| Compound | Symmetry | Case | Functional | Remark | Result |
|---|---|---|---|---|---|
| MoW on amorphous HfO2 with 4.5 O/nm² between them | - | - | ML-r²SCAN | a learned potential made the glass | work of separation W_sep without relaxation 3.14 J m⁻² |
| (0001) Si24Os3Pt2Rh6W surface | P-3m1 | - | ML-RPBE | - | adsorption energy of atomic hydrogen at the GGA-RPBE level -0.28 eV |
| magnesium diselenite (MgSe2O5) | C2/c | - | ML-HSE | - | estimated E_gap 4.53 eV |
| ZnO(000-1)–Au5Sn interface | - | - | ML-r2SCAN with HSE06 band edges | this method failed a lab check | ΦBn 0.29 eV |
| bilayer CaI2 | - | - | ML-r2SCAN+rVV10 | this method failed a lab check | interlayer separation energy 0.163 J m⁻² |
| 3C-SiC(001)–GdSi interface | - | - | ML-r2SCAN with HSE06 band edges | this method failed a lab check; 4f levels left out | ΦBn 0.46 eV |
| AcTc2Ge2 | I4/mmm | - | ML-r²SCAN | - | compression modulus 110 GPa |
| BaLu9Sc3O19 | P-1 | - | ML-r²SCAN | - | average electron effective mass 0.98 m_0 |
| CuIrTe4 | C2/m | - | ML-r2SCAN+rVV10 | - | rigidity modulus 31.0 GPa |
| BaGaAlTiO6 | Pc | - | ML-r²SCAN | - | compression modulus 93 GPa |
| rhombohedral CaMgC2O6(10-11) covered by rutile IrO2(110) | - | - | ML-r2SCAN+rVV10 with HSE06 band edges | this method failed a lab check | ΦBn 4.33 eV |
| amorphous Ga0.82Al0.18Ox | - | - | an ML model of a learned potential | - | mass per unit volume 4.07 g/cm³ |
| trirutile-type magnesium tantalate | - | temperature: 300 | ML-r²SCAN | - | κL (avg., isotopically pure, 300 K, r2SCAN-BTE) 6.5 W/(m·K) |
| CuZn(110) on BaF2(110) | - | - | ML-r2SCAN+rVV10 with HSE06 band edges | - | ΦBn 3.69 eV |
| rhombohedral NaRhO2(0001)/hexagonal MoS2(0001) junction | - | - | ML-r2SCAN+rVV10 with HSE06 band edges | - | hole barrier from NaRhO2 into MoS2 -0.03 eV |
| Ba3SiF4(F2) | C2/c | - | ML-HSE | - | estimated E_gap 2.04 eV |
| Ba4LuCuW2O12 | F222 | - | ML-r²SCAN | - | hole eff. mass 3.3 m_0 |
| SrSc4Mg5 | P4/mmm | - | ML-r²SCAN | - | compression modulus 41.8 GPa |
| MgInAlS4 | P2/m | - | ML-r2SCAN+rVV10 | - | compression modulus 46.3 GPa |
| RbKCdSn | Amm2 | - | ML-HSE | - | estimated E_gap 0.39 eV |
| Ti4Zn9In6Ru2 | P2 | - | ML-r²SCAN | - | rigidity modulus 48.2 GPa |
| LaAl3S4 | Cmmm | - | ML-r²SCAN | - | plasma frequency 2.36 eV |
| Rb2PdF6 | Fm-3m | F_i | ML-r2SCAN with HSE06 band edges | further charges may be stable | acceptor level (0/-1) above Ev 2.95 eV |
| (10-10) Lu2Fe3Rh surface | P6_3/mmc | - | ML-r²SCAN | - | surface energy per unit area 1.83 J m⁻² |